At the ML-HSE06 + SOC level, the In0.5Ga0.5As0.6875Sb0.3125/In0.4375Al0.5625As0.3125P0.1875Sb0.5 heterojunction, pseudomorphic on InAs(001) (remark: this method failed a lab check) shows an electron barrier from the first layer into the second of 0.79 eV.
At the ML-HSE06 + SOC level, the GaP/InxAl1−xP (x = 0.0625) heterojunction, pseudomorphic on Al0.1875Ga0.8125P(110) (remark: this method failed a lab check) shows an electron barrier from the first layer into the second of -0.59 eV.
At the ML-HSE06 + SOC level, the In0.3125Al0.6875As0.3125P0.6875/GaAs1−xPx (x = 0.0625) heterojunction, pseudomorphic on Al0.5Ga0.5P(001) (remark: this method failed a lab check) shows an electron barrier from the first layer into the second of 0.40 eV.
According to ML-HSE06 + SOC, the AlxGa1−xAs (x = 0.625)/AlAs1−xPx (x = 0.25) heterojunction, pseudomorphic on AlAs(001) (remark: this method failed a lab check) has an electron barrier from the first layer into the second of -0.33 eV.